Compound	Method	Remark	Hole barrier from the first layer into the second [eV]
La0.5Bi0.5Al0.75In0.25O3/KTaO3 on AgSbO3(001)	an ML model of a dielectric-dependent hybrid+SOC	this method failed a lab check	0.66
Ba₀.₅Pb₀.₅ZrO₃/SrHf₀.₂₅Sn₀.₇₅O₃ interface, coherently strained to (001)-oriented KTa₀.₂₅Nb₀.₇₅O₃	an ML model of a dielectric-dependent hybrid+SOC	this method failed a lab check	1.33
NaSbO₃/K₀.₅Na₀.₅NbO₃ interface, coherently strained to (001)-oriented CaTiO₃	an ML model of a dielectric-dependent hybrid+SOC	this method failed a lab check	-0.98
KNbO₃/PbTiO₃ interface, coherently strained to (001)-oriented CaZrO₃	an ML model of a dielectric-dependent hybrid+SOC	this method failed a lab check	-0.94
La₀.₅Y₀.₅LuO₃/KNbO₃ interface, coherently strained to (001)-oriented Ba₀.₅Ca₀.₅Hf₀.₇₅Ge₀.₂₅O₃	an ML model of a dielectric-dependent hybrid+SOC	this method failed a lab check	0.23
β-Al₁.₅In₀.₅O₃/β-Ga₂O₃ interface, coherently strained to (2̄01)-oriented β-Al₀.₇₅In₀.₂₅GaO₃	an ML model of a dielectric-dependent hybrid+SOC	this method failed a lab check	-0.04
β-In₀.₂₅Ga₁.₇₅O₃/β-Al₁.₂₅In₀.₂₅Ga₀.₅O₃ interface, coherently strained to (001)-oriented β-Al₀.₇₅Ga₁.₂₅O₃	an ML model of a dielectric-dependent hybrid+SOC	this method failed a lab check	0.25
Ca0.5Pb0.5TiO3/AgNbO3 on Ba0.5Pb0.5ZrO3(001)	an ML model of a dielectric-dependent hybrid+SOC	this method failed a lab check	0.32